Estimated by a model fitted to DFT

| crystal | space group | case | method | result |
|---|---|---|---|---|
| quartz (SiO2) | P3_221 | Na–vacancy complex (Na_Si–v_O) | ML-estimated HSE06 | association energy for neutral defects (energy cost of separating the pair) 5.51 eV |
| beta-Ga2O3 | - | Cd–Cu complex (Cd_Ga–Cu_Ga) | ML-predicted HSE06 | association energy for Fermi energy at the conduction band edge (energy cost of separating the pair) -0.68 eV |
| Al2O3 | R-3c | diffusion of the Se_O-v_O complex, corundum, charge state 0 | ML-r2SCAN | migration barrier 4.75 eV |
| ZnTe | F-43m | Co migration by the interstitial mechanism, zinc-blende, charge 0 | ML-r2SCAN | migration barrier 0.29 eV |
| bixbyite In2O3 | Ia-3 | Re on In's site next to Ta on In's site | ML-estimated HSE06 | association energy for (Re_In–Ta_In)^4+ formed from Re_In^2+ + Ta_In^2+ (energy cost of separating the pair) -1.26 eV |
| Si2N2O | Cmc21 | Sn on Si's site next to W on Si's site | ML-HSE06 | association energy for (Sn_Si–W_Si)^+ formed from Sn_Si^0 + W_Si^+ (energy cost of separating the pair) 0.14 eV |
| YF3 | Pnma | migration of the Ca interstitial, orthorhombic, charge state +2 | surrogate r2SCAN | migration barrier 1.57 eV |
| h-BN | - | Cd–Cl complex (Cd_B–Cl_N) | ML-estimated HSE06 | association energy for neutral defects (energy cost of separating the pair) 4.67 eV |